Estimates, from a fitted model

# ML-estimated highest phonon frequency [meV]; ML-estimated melting temperature [K]
Ru2SrZn2: 34, 1270
ErAs2: 28, 1612
rubidium thioarsenate: 54, 913
Zn2SbGaN4: 92, 1626
Rb3TlCr2O8: 110, 1111
LuIr3O9 (No. 11): 96, 1590
Sb2MoSe6: 38, 924
Li3CeP2: 50, 1497
Tl3TaO8: 96, 1436
Al0.1In0.9Te0.99: 29, 918
Ga2CuBr8 (No. 14): 40, 469
SmBiTe: 18, 1612
CoGe(OH)6: 380, 750
Li2TeW2O9: 120, 1096
AlNi3C2: 94, 1411
Ca3SiI2O4: 120, 1642
GaAg(PS3)2: 73, 910
NaEuO2: 57, 1932
Ba3(TaO4)2 (No. 166): 110, 1935
caesium hexafluorophosphate: 100, 469
nickel(IV) oxide (No. 205): 82, 1288
CaH2CBrO3: 410, 817
Mn(NiN)2: 78, 1391
PdTe2I: 24, 831